A fitted model's guesses for real and hypothetical materials.

Within ML-r²SCAN, CrO3 (P6_322) is found to have a crystal density of 2.78 g/cm^3.
Within ML-r2SCAN+U shifted to the HSE06 gap, LaNd3Al3InO12 (R-3c) is found to have a refractive index along the c axis at 589 nm of 2.01.
Cs3Y2LaS6 (C2/m) was studied in ML-r2SCAN+rVV10 shifted to the HSE06 gap, where its long-wavelength refractive index equals 2.16.
Within ML-r²SCAN, LiY2AgSe4 (Pmc21) is found to have a modulus of elasticity of 61 GPa.